Estimates for ideal, clean interfaces

Compound, Theory, Remark, Result
lead(001) bonded to niobium carbide (110), ML-r²SCAN+rVV10, "this method has passed no lab check, and failed one on pairs that react", ideal work of separation (W_sep) 1.9 J/m2
hafnium triselenide (001) covered by tantalum tetratelluride (110), ML-r²SCAN+rVV10, this method failed a lab check: work of separation, separation work 0.2 J/m2
CaGe2O5(010) covered by In6WO12(11-20), ML-r²SCAN+rVV10, -, separation work 0.8 J/m2
NdMg2(110) covered by PdHg(110), ML-r²SCAN+rVV10, -, separation work 2.3 J/m2
monoclinic zirconia(110) covered by Zr5Te4(110), ML-r²SCAN+rVV10, this method failed a lab check: work of separation, separation work 1.2 J/m2
molybdenum diphosphide (021) covered by tantalum carbide (100), ML-r²SCAN+rVV10, -, separation work 1.4 J/m2
AuZn(111) covered by α-W(110), ML-r²SCAN+rVV10, -, separation work 3.4 J/m2
potassium bismuthide (0001) covered by neodymium aluminate (10-11), ML-r²SCAN+rVV10, -, separation work 0.8 J/m2
P-3m1 ZrTe2(0001) on Fm-3m LaBi(100), ML-r²SCAN+rVV10, -, separation work 0.6 J/m2
Pm-3n V3Sb(111) on I4/mmm In(101), ML-r²SCAN+rVV10, -, separation work 2.6 J/m2
platinum(001) bonded to B-ended hafnium diboride (0001), ML-r²SCAN+rVV10, "this method has passed no lab check, and failed one on pairs that react", ideal work of separation (W_sep) 5 J/m2
TbZn(111) covered by niobium digermanide (0001), ML-r²SCAN+rVV10, -, separation work 3.1 J/m2
potassium arsenide (0001) covered by Co2MnSi(211), ML-r²SCAN+rVV10, this method failed a lab check: work of separation, separation work 0.9 J/m2
Ca2PI(10-14) covered by trinickel diselenide (01-12), ML-r²SCAN+rVV10, this method failed a lab check: work of separation, separation work 0.7 J/m2
RbLaO2(10-14) covered by PdCu3(110), ML-r²SCAN+rVV10, this method failed a lab check: work of separation, separation work 1.3 J/m2
AlInP2(112) [zincblende (110)] covered by Nb2AlC(0001), ML-r²SCAN+rVV10, this method failed a lab check: work of separation, separation work 3.1 J/m2
ScAlN2(010) [wurtzite (10-10)] covered by Pt2Ge(10-11), ML-r²SCAN+rVV10, this method failed a lab check: work of separation, separation work 2.3 J/m2
gadolinium tantalate (010) covered by RbHoO2(0001), ML-r²SCAN+rVV10, -, separation work 0.2 J/m2
InGaO3(0001) covered by zirconium silicate (100), ML-r²SCAN+rVV10, -, separation work 1 J/m2
potassium magnesium fluoride (100) covered by strontium fluoride (110), ML-r²SCAN+rVV10, -, separation work 1.1 J/m2
C2/m Ga4GeO8(001) on Pm-3m KHgF3(110), ML-r²SCAN+rVV10, -, separation work 1.7 J/m2
Pm-3m NiAl(110) on Pm-3m HfIr3(100), ML-r²SCAN+rVV10, -, separation work 4.9 J/m2
Cs2HgO2(101) covered by niobium phosphide (101), ML-r²SCAN+rVV10, this method failed a lab check: work of separation, separation work 0.3 J/m2
niobium disilicide (10-10) covered by YPd3(110), ML-r²SCAN+rVV10, -, separation work 3.8 J/m2